These calculated values have been blurred a little, so none is exact

The Be_Si-Cl_C pair in 4H-SiC was studied in approximate HSE06, where its ε(+1/0) above the valence band maximum equals 2.21 eV.
A nearest-neighbor pair of a vacancy on the In site and Cd substituting for In in zinc-blende InP was studied in approximate HSE06 (remark: Cd_In–v_In can rearrange into a lower defect; at or just beyond a band edge in HSE06), where its position of the -3/-4 level above the VBM equals 1.23 eV.
Within approximate HSE06, the nearest-neighbour pair of Sc substituting for Hf and substitutional Al on the Zr site in HfZrO4 in Pc (an ordered alloy) (remark: the host may rearrange around Al_Zr–Sc_Hf(0); Al_Zr–Sc_Hf can rearrange into a lower defect) is found to have a (0/-2) level measured from the valence band maximum of 1.28 eV.
Within approximate HSE06, substitutional Mg on the Sc site and Si substituting for Sc on neighbouring sites in bixbyite Sc2O3 is found to have a +1/0 charge-state transition energy above the VBM of 0.87 eV.